Estimated by a model fitted to DFT

At the ML-HSE level, lutetium interstitial migration in monoclinic HfO2 (space group P21/c, No. 14) (+3 charge state) shows a migration barrier of 2.29 eV.